Predictions of a model fitted to DFT (not calculations)

According to an ML model of a dielectric-dependent hybrid + SOC, β-Al0.5In0.5GaO3/β-Al1.5In0.25Ga0.25O3 on β-Al1.5Ga0.5O3(−201) (remark: this method failed a lab check) has a valence band offset ΔEv (positive if lower in the second layer) of 0.63 eV. According to an ML model of a dielectric-dependent hybrid + SOC, the β-(Al₀.₂₅Ga₀.₇₅)₂O₃/β-Al₀.₅In₀.₂₅Ga₁.₂₅O₃ interface on β-Al₀.₇₅Ga₁.₂₅O₃(001) (remark: this method failed a lab check) has a valence band offset ΔEv (positive if lower in the second layer) of -0.09 eV. According to an ML model of a dielectric-dependent hybrid + SOC, the CaSnO₃/La₀.₅Y₀.₅Al₀.₇₅Sc₀.₂₅O₃ interface on Y₀.₅Bi₀.₅LuO₃(001) (remark: this method failed a lab check) has a valence band offset ΔEv (positive if lower in the second layer) of -0.65 eV. At the ML model of a dielectric-dependent hybrid + SOC level, K0.5Ag0.5NbO3/Sr0.5Pb0.5TiO3 on CaZrO3(001) (remark: this method failed a lab check) shows a valence band offset ΔEv (positive if lower in the second layer) of -0.57 eV. At the ML model of a dielectric-dependent hybrid + SOC level, the SrZr₀.₇₅Sn₀.₂₅O₃/LaScO₃ interface on SrTiO₃(001) (remark: this method failed a lab check) shows a valence band offset ΔEv (positive if lower in the second layer) of -0.65 eV. At the ML model of a dielectric-dependent hybrid + SOC level, the AgNbO₃/K₀.₅Ag₀.₅NbO₃ interface on SrTiO₃(001) (remark: this method failed a lab check) shows a valence band offset ΔEv (positive if lower in the second layer) of 0.37 eV. At the ML model of a dielectric-dependent hybrid + SOC level, the SrTi₀.₇₅Ge₀.₂₅O₃/AgTaO₃ interface on BaSnO₃(001) (remark: this method failed a lab check) shows a valence band offset ΔEv (positive if lower in the second layer) of -0.13 eV. According to an ML model of a dielectric-dependent hybrid + SOC, the KNbO₃/CaZrO₃ interface on PrScO₃(001) (remark: this method failed a lab check) has a valence band offset ΔEv (positive if lower in the second layer) of 0.61 eV. At the ML model of a dielectric-dependent hybrid + SOC level, the LaAl₀.₂₅In₀.₇₅O₃/AgTaO₃ interface on PbHfO₃(001) (remark: this method failed a lab check) shows a valence band offset ΔEv (positive if lower in the second layer) of -0.47 eV. At the ML model of a dielectric-dependent hybrid + SOC level, the KNbO₃/LaAl₀.₅Y₀.₅O₃ interface on KNbO₃(001) (remark: this method failed a lab check) shows a valence band offset ΔEv (positive if lower in the second layer) of 0.18 eV. According to an ML model of a dielectric-dependent hybrid + SOC, the La₀.₅Y₀.₅InO₃/SrZr₀.₂₅Ti₀.₇₅O₃ interface on Sr₀.₅Ca₀.₅ZrO₃(001) (remark: this method failed a lab check) has a valence band offset ΔEv (positive if lower in the second layer) of -0.05 eV. According to an ML model of a dielectric-dependent hybrid + SOC, the β-(Al₀.₂₅Ga₀.₇₅)₂O₃/β-Al₀.₇₅In₀.₂₅GaO₃ interface on β-AlGaO₃(010) (remark: this method failed a lab check) has a valence band offset ΔEv (positive if lower in the second layer) of 0.02 eV. According to an ML model of a dielectric-dependent hybrid + SOC, LaGa0.75Sc0.25O3/LaLuO3 on CaSnO3(001) (remark: this method failed a lab check) has a valence band offset ΔEv (positive if lower in the second layer) of -0.53 eV. At the ML model of a dielectric-dependent hybrid + SOC level, the BaSnO₃/BaTi₀.₂₅Ge₀.₇₅O₃ interface on NaTaO₃(001) (remark: this method failed a lab check) shows a valence band offset ΔEv (positive if lower in the second layer) of -0.74 eV. According to an ML model of a dielectric-dependent hybrid + SOC, the BaTiO₃/PbSn₀.₇₅Ti₀.₂₅O₃ interface on LaGaO₃(001) (remark: this method failed a lab check) has a valence band offset ΔEv (positive if lower in the second layer) of -0.46 eV. According to an ML model of a dielectric-dependent hybrid + SOC, K0.5Ag0.5NbO3/Ba0.5Sr0.5TiO3 on SrHf0.25Ti0.75O3(001) (remark: this method failed a lab check) has a valence band offset ΔEv (positive if lower in the second layer) of 0.11 eV.